Surrogate-model predictions

crystal & method & remark & interfacial work of separation [J/m²] \\
\hline
ZnO(11$\bar{2}$0) (wurtzite structure) covered by Ba(110) & ML-estimated r²SCAN+rVV10 & this method failed a lab check: a work of adhesion's change between two substrates & 1.51 \\